Surrogate-model predictions

α-beryllium monoxide, defect pair of the vanadium interstitial and the Cr interstitial | estimated HSE06 hybrid DFT (remark: shallow levels aren't counted) | donor ionization energy (0/1+): 2.83 eV
4H-carborundum, defect pair of vanadium incorporated on the Si sublattice and Ti incorporated on the Si sublattice | surrogate HSE06 hybrid DFT (remark: shallow levels aren't counted) | donor ionization energy (0/1+): 2.08 eV